Neural-network predictions (not simulated directly)

According to ML-r²SCAN+rVV10 with HSE06 band edges, the NbN(100)/SnS2 monolayer contact (remark: this method failed a lab check) has an n-type SBH of 0.23 eV. According to an ML model of the study of adsorption in HSE06 (starting from r²SCAN's structures), the (100) surface plane of orthorhombic BiCu2Al7O15 in Cmce has an E_ads of H2O (HSE06) of -1.25 eV. At the ML-r²SCAN+rVV10 level, monoclinic Ba10Si5Se12O8 in P21 shows a modulus of rigidity of 21.7 GPa. At the ML-r²SCAN+rVV10 level, Y2Zn2Se5 in C2221 shows an effective mass of electrons of 0.52 m₀. At the ML-r²SCAN+rVV10 level, Ba3HfMg3Tl2S11 in C2/c shows an estimated bandgap energy of 1.41 eV. According to ML-r²SCAN with HSE06 band edges, zirconium substituting for lanthanum in tetragonal Al2La2SrO7 in I4/mmm (in the growth that favours it most) (remark: further charges may be stable) has a defect formation enthalpy with the Fermi energy at midgap of -0.03 eV. According to ML-r²SCAN with HSE06 band edges, fluorine substituting for oxygen in monoclinic ZnC2O4 in P21/c (in the growth that favours it most) (remark: further charges may be stable) has a defect formation enthalpy with the Fermi energy at midgap of 1.70 eV. At the ML-r²SCAN+rVV10 with HSE06 band edges level, HgCdTe2(100) [zincblende (110)]/MgWO4(010) shows a band offset VBM(HgCdTe2) − VBM(MgWO4) of 2.67 eV.